Neither calculated nor measured, every value below is a machine-learned model's estimate of what the named method would find. Some random noise has been added.

Method: estimated HSE06; property: neutral-pair binding energy (positive when the pair is more stable than its separate neutral parts); structure: the Bi_Si substitutional defect and Mn substituting for Si in adjacent positions in the Si3N4 lattice; value: 4.6 eV.
If you need the binding energy (neutral pair relative to its separate neutral parts, positive if bound) for the 1NN complex of Cu at a site normally held by W with the F_i defect in WSe2 (P63/mmc), estimated HSE06 gives about 1.0 eV.
[estimated HSE06] The association energy (energy released on pairing, with all species neutral) for the 1NN complex of S at an interstitial site with Re at a site normally held by Zr in monoclinic ZrO2 is 1.25 eV.
For a system consisting of a single C interstitial next to N at an interstitial site in La2O3 (P-3m1), the estimated HSE06 pair dissociation energy (energy needed to split the neutral pair into isolated neutral defects) is 3.1 eV.
In the estimated HSE06 description of the 1NN complex of Mg substituting for Sn with the Sn monovacancy in rutile SnO2, the neutral-state binding energy is about -0.37 eV.
Modelling diamond with the N_C substitutional defect sitting right next to Cl at an interstitial site with estimated HSE06, one finds that the pair binding energy (neutral charge states, negative if unbound) is about 6.5 eV.
We consider H at a site normally held by O paired with interstitial Co at nearest-neighbour distance in LaAlO3 (R-3c) (remark: all defects neutral), for which the estimated HSE06 pair binding energy is about 3.4 eV.
For the 1NN complex of an interstitial Pt atom with a single Mo atom replacing Ga in In0.5Ga0.5As, with In and Ga in alternate (001) planes (the real alloy is mostly random), we find the estimated HSE06 binding energy (cost of moving the two defects far apart, all species neutral) to be 1.20 eV.
For the nearest-neighbour configuration of a single vanadium atom replacing W and the vanadium-on-W substitution in bulk 2H-WSe2, we find the estimated HSE06 defect binding energy (pair and separate parts all uncharged, positive means bound) to be 0.3 eV.
